Q: What does ML-r²SCAN shifted to the HSE06 gap give for MnPbF<sub>5</sub> (space group P-1)?
A: The birefringence at 589 nm is 0.120.

Task: estimate the ML-r²SCAN shifted to the HSE06 gap result for ordered Ca<sub>0.25</sub>Sr<sub>0.75</sub>O (space group Pmmm).
Answer: birefringence at 589 nm 0.0026

Q: What does ML-r²SCAN shifted to the HSE06 gap give for Ga<sub>2</sub>HgNp<sub>2</sub>S<sub>6</sub> (space group C2/m)?
A: The birefringence at 589 nm is 0.64.

Task: estimate the ML-r²SCAN+rVV10 shifted to the HSE06 gap result for BaSrMnS<sub>3</sub> (space group Cmcm).
Answer: birefringence at 589 nm 0.059

Q: What does ML-r²SCAN shifted to the HSE06 gap give for BaY<sub>5</sub>F<sub>17</sub> (space group Cm)?
A: The birefringence at 589 nm is 0.0119.

Q: What does ML-r²SCAN+rVV10 shifted to the HSE06 gap give for V5H9O5S (space group P21/c)?
A: The birefringence at 589 nm is 0.39.

Task: estimate the ML-r²SCAN shifted to the HSE06 gap result for Na<sub>2</sub>ZnOF<sub>2</sub> (space group Cmc2<sub>1</sub>).
Answer: birefringence at 589 nm 0.054

Q: What does ML-r²SCAN shifted to the HSE06 gap give for Sr<sub>2</sub>Ti<sub>4</sub>S<sub>9</sub>F<sub>2</sub> (space group C2/m)?
A: The birefringence at 589 nm is 0.84.

Task: estimate the ML-r²SCAN+rVV10 shifted to the HSE06 gap result for K<sub>3</sub>SrSc<sub>2</sub>Ag<sub>2</sub>I<sub>2</sub>Br<sub>13</sub> (space group P-1).
Answer: birefringence at 589 nm 0.82

Q: What does ML-r²SCAN+rVV10 shifted to the HSE06 gap give for ZnF<sub>6</sub>O<sub>14</sub> (space group Fdd2)?
A: The birefringence at 589 nm is 0.29.

Task: estimate the ML-r²SCAN+rVV10 shifted to the HSE06 gap result for Na<sub>2</sub>KCl<sub>3</sub> (space group Pmc2<sub>1</sub>).
Answer: birefringence at 589 nm 0.0031

Task: estimate the ML-r²SCAN shifted to the HSE06 gap result for In7CrO12 (space group C2/c).
Answer: birefringence at 589 nm 0.0242

Q: What does ML-r²SCAN shifted to the HSE06 gap give for SrAuSF (space group Cmme)?
A: The birefringence at 589 nm is 0.35.

Task: estimate the ML-r²SCAN+rVV10 shifted to the HSE06 gap result for Cs<sub>2</sub>GeOSeS (space group C2/m).
Answer: birefringence at 589 nm 0.233

Q: What does ML-r²SCAN shifted to the HSE06 gap give for Na3SeF (space group Pnma)?
A: The birefringence at 589 nm is 0.0239.

Q: What does ML-r²SCAN shifted to the HSE06 gap give for Nd<sub>2</sub>Te<sub>2</sub>O<sub>9</sub> (space group P2<sub>1</sub>/c)?
A: The birefringence at 589 nm is 0.047.

Task: estimate the ML-r²SCAN+rVV10 shifted to the HSE06 gap result for Cs<sub>6</sub>Ba<sub>3</sub>ZnCl<sub>14</sub> (space group P4/m).
Answer: birefringence at 589 nm 0.0033

Task: estimate the ML-r²SCAN+rVV10 shifted to the HSE06 gap result for Tl<sub>2</sub>TiBr<sub>2</sub>F<sub>4</sub> (space group P1).
Answer: birefringence at 589 nm 0.203

Task: estimate the ML-r²SCAN+rVV10 shifted to the HSE06 gap result for KLiSbCl<sub>5</sub> (space group C2/c).
Answer: birefringence at 589 nm 0.060

Task: estimate the ML-r²SCAN+rVV10 shifted to the HSE06 gap result for Cs<sub>3</sub>Tl<sub>6</sub>Cd<sub>2</sub>Ge<sub>6</sub>Br<sub>25</sub> (space group Cmcm).
Answer: birefringence at 589 nm 0.073

Q: What does ML-r²SCAN shifted to the HSE06 gap give for AlH3 (space group P-3c1)?
A: The birefringence at 589 nm is 0.027.

Task: estimate the ML-r²SCAN+rVV10 shifted to the HSE06 gap result for Gd(H2PSe2)3 (space group C2/m).
Answer: birefringence at 589 nm 0.240

Q: What does ML-r²SCAN shifted to the HSE06 gap give for Ag<sub>2</sub>CuSeO<sub>4</sub> (space group P-1)?
A: The birefringence at 589 nm is 0.28.

Task: estimate the ML-r²SCAN+rVV10 shifted to the HSE06 gap result for Mg(AlF<sub>4</sub>)<sub>2</sub> (space group C2/m).
Answer: birefringence at 589 nm 0.0146